Properties predicted by machine learning for possibly hypothetical materials (not first-principles results):

the Mn₂Co₂Pt₂SnGe(100) surface (space group Pmmm) was studied in ML-r²SCAN, where its E_surf equals 1.35 J/m^2.
the Fe₃CoB₂(110) surface (space group Pmc2₁) was studied in ML-r²SCAN, where its E_surf equals 2.79 J/m^2.
Within ML-r2SCAN+U+rVV10, the (101̄) surface of MoVO₄(OH) (space group P2₁/c) is found to have an E_surf of 0.73 J/m^2.
The (001) surface of BaAu6Al4 (space group P1) was studied in ML-r²SCAN, where its E_surf equals 0.84 J/m^2.
Within ML-r²SCAN, the Sc₂Al₉In₃Cu₁₂(100) surface (space group I4mm) is found to have an E_surf of 1.21 J/m^2.
Within ML-r²SCAN, the BaZrN₂(100) surface (space group P4/nmm) is found to have an E_surf of 1.08 J/m^2.
the K₂ThOs₄Si₂P₂(001) surface (space group I4/mmm) was studied in ML-r²SCAN, where its E_surf equals 0.18 J/m^2.
Within ML-r²SCAN, the CaCuVOF₆(100) surface (space group P4̄m2) is found to have an E_surf of 0.34 J/m^2.